Estimates, from a fitted model

One useful number: Rb2MgSe2O14H12 has an ML-estimated refractive index n of 1.51.
One useful number: SrSO3 (strontium sulfite) (P2_1/m) has an ML-estimated refractive index n of 1.70.
One useful number: PH3O has an ML-estimated refractive index n of 1.63.
One useful number: SrZrSn2O7 has an ML-estimated refractive index n of 1.93.